Values estimated by a neural network for known or invented materials (not calculations)

Crystal  Symmetry  Case  Method  Heat-capacity-weighted mean anharmonic linewidth relative to frequency (%)
monoclinic AgZnAlS₃  No. 8  300 K  ML-r2SCAN+rVV10  2.74
LaDy2Y6I3O12  P21  at 300 K  ML-DFT (r2SCAN)  1.88
trigonal Zn₃TiO₅  No. 165  300 K  ML-DFT (r2SCAN)  5.77
Ba3Li8CaGe4S16  P-1  at 300 K  ML-DFT (r2SCAN)  3.73
orthorhombic Zn₂(TeO₃)F₂  No. 62  300 K  ML-r2SCAN+U  3.43
monoclinic AcMoO₄Cl  No. 12  300 K  ML-DFT (r2SCAN)  4.92
monoclinic Hf₂ThO₆  No. 5  300 K  ML-DFT (r2SCAN)  2.17
rhombohedral Ba₂PdWO₆  No. 146  300 K  ML-r2SCAN+U  3.47
rhombohedral Zn₃TlAlO₆  No. 160  300 K  ML-DFT (r2SCAN)  1.24
monoclinic Ga₆Cu₂AsP₅Se₇  No. 15  300 K  ML-DFT (r2SCAN)  1.46
monoclinic Cr₄SbF₁₁  No. 5  300 K  ML-DFT (r2SCAN)  5.45
rhombohedral NiGe(BO₃)₂  No. 148  300 K  ML-r2SCAN+U  0.81
orthorhombic BaZn₂Ge₂O₇  No. 63  300 K  ML-DFT (r2SCAN)  3.10
hexagonal Na₄P₂O₇  No. 174  300 K  ML-DFT (r2SCAN)  5.78
Ba2CuGe2OSe6  P-421m  at 300 K  ML-DFT (r2SCAN)  3.29
monoclinic Ge₃Mo₆S₈O₁₆  No. 15  300 K  ML-DFT (r2SCAN)  1.29